Estimated by a model fitted to DFT

* R32 Ni3Se2(11-20) on Fddd Ag2SO4(111): estimated r2SCAN+rVV10 (remark: this method failed a lab check: work of separation) work of separation W_sep 1.55 J/m^2
* Pm-3m Pd3Sn(111) on I41/amd YSi2(103): estimated r2SCAN+rVV10 work of separation W_sep 2.48 J/m^2
* Cmcm zirconium disilicide (021)/P4/mmm TiAlN2(001) [rock salt (100)] junction: estimated r2SCAN+rVV10 work of separation W_sep 2.11 J/m^2
* Fd-3m LuIr2(100)/I41/a CaZnF4(001) junction: estimated r2SCAN+rVV10 (remark: this method failed a lab check: work of separation) work of separation W_sep 1.58 J/m^2
* Pm-3m TmTl(100)/P4/nmm zirconium monosulfide (001) junction: estimated r2SCAN+rVV10 work of separation W_sep 2.06 J/m^2
* lanthanum(111)/B-terminated dimolybdenum boride (001) interface: estimated r2SCAN+rVV10 (remark: this method has passed no lab check, and failed one on pairs that react) work of separation W_sep 3.07 J/m^2
* P63/mmc ruthenium(0001)/R-3m RbLuSe2(0001) junction: estimated r2SCAN+rVV10 (remark: this method failed a lab check: work of separation) work of separation W_sep 0.45 J/m^2
* Immm Ti3B4(001)/I4/m Nb4N5(100) junction: estimated r2SCAN+rVV10 work of separation W_sep 3.01 J/m^2
* R-3 Mo3Te4(10-11) on Pm-3m NdZn(100): estimated r2SCAN+rVV10 work of separation W_sep 2.02 J/m^2
* Pm-3n Mo3Ge(100)/I4/mcm pentaniobium trisilicide (100) junction: estimated r2SCAN+rVV10 work of separation W_sep 4.49 J/m^2
* P63/mmc MgMoN2(0001)/R-3m boron(10-11) junction: estimated r2SCAN+rVV10 work of separation W_sep 2.18 J/m^2
* Pmmm KAuO2(010) on I-42d CdSnAs2(100): estimated r2SCAN+rVV10 work of separation W_sep 0.23 J/m^2